Machine-learning estimates, not calculations

Compound & Case & Theory & Binding energy (positive if they attract) (As_Zn(+3) + Li_Zn(-1) → As_Zn–Li_Zn(+2)) [eV] \\
\hline
wurtzite ZnO & As on Zn's site next to Li on Zn's site & estimated HSE06 & 1.52 \\